{"formula": "HfSiTe", "sg": "P4/nmm", "case": "(001) surface", "xc": "ML-r2SCAN", "surface energy [J/m²]": 0.09}
{"formula": "CsHoSe2(10-12) surface", "sg": "P63/mmc, no. 194", "xc": "ML-r2SCAN+rVV10", "surface energy [J/m²]": 0.57}
{"formula": "ordered Zr2Sn0.5Ge0.5(211) surface", "sg": "P4/mcc, no. 124", "xc": "ML-r2SCAN", "surface energy [J/m²]": 1.77}
{"formula": "Sc4Zr3N8", "sg": "R-3m", "case": "(01-12) surface", "xc": "ML-r2SCAN", "surface energy [J/m²]": 1.35}